Surrogate-model predictions

At the ML-estimated r2SCAN+rVV10 level, a Li(110)/ZrN(100) stack shows an interfacial work of separation of 1.51 J/m2.
According to ML-estimated r2SCAN+rVV10, a Ti5Si3(10-10)/TaON(100) stack (remark: this method failed a lab check: work of separation) has an interfacial work of separation of 2.96 J/m2.
According to ML-estimated r2SCAN+rVV10, Pnma ZrPtGe(100) on Cmc21 K2Se3(010) (remark: this method failed a lab check: work of separation) has an interfacial work of separation of 3.32 J/m2.
At the ML-estimated r2SCAN+rVV10 level, a NbAu2(10-11)/NbGa3(101) stack shows an interfacial work of separation of 3.02 J/m2.
According to ML-estimated r2SCAN+rVV10, a Na(100)/BaSe(100) stack (remark: this method failed a lab check: work of separation) has an interfacial work of separation of 0.29 J/m2.
At the ML-estimated r2SCAN+rVV10 level, a hexagonal Si3N4(10-10)/Ca2Ge(001) stack shows an interfacial work of separation of 2.79 J/m2.
At the ML-estimated r2SCAN+rVV10 level, a Nb4O5(201)/Na2O(111) stack (remark: this method failed a lab check: work of separation) shows an interfacial work of separation of 0.89 J/m2.
At the ML-estimated r2SCAN+rVV10 level, a TaSb2(10-1)/Cu2ZnSiS4(010) stack (remark: this method failed a lab check: work of separation) shows an interfacial work of separation of 0.36 J/m2.